Estimates for ideal, clean interfaces

tetragonal Sn(100)/chalcopyrite CuInTe₂(103) interface; ML-r2SCAN+rVV10 (remark: this method failed a lab check: work of separation); work of separation 0.71 J/m²
orthorhombic perovskite NaMgF₃(001)/cubic AlP(110) interface; ML-r2SCAN+rVV10; work of separation 1.34 J/m²